Crystal  Space group  Case  Theory  Remark  Result
YIn3O6  P2_1/m  neutral Y vacancy (V_Y), Y-rich  ML-DFT (r2SCAN)  -  E_f 14.0 eV
LiNb2B6  P6/mmm  -  ML-r2SCAN+rVV10  -  modulus of rigidity (G) 227 GPa
amorphous 91Al2O3–9P2O5 (mol%)  -  -  ML-r2SCAN+rVV10  a learned potential made the glass  formation energy -3.1 eV/atom
Ti2Ni3As4  P-3m1  -  ML-HSE06 with spin-orbit coupling  -  estimated energy band gap 0.0 eV
ScSbO4  I41/a  -  ML-r2SCAN+rVV10  -  estimated energy band gap 3.3 eV
film of NaCl-type TbAs(100) on L12 TmIn3(111)  -  -  ML-r2SCAN+rVV10  this method failed a lab check  interfacial work of separation 1.2 J/m2
TeSe2  C2  H interstitial (H_i)  an ML model of the study of a defect (r2SCAN+rVV10, against HSE06's band edges)  further charges may be stable  energy of formation of the defect with the Fermi energy at the gap centre, in the growth limit that favours it 1.5 eV
film of hexagonal Nb3Se4(10-10) on hexagonal TaSi2(10-10)  -  -  ML-r2SCAN+rVV10  this method failed a lab check  interfacial work of separation 2.0 J/m2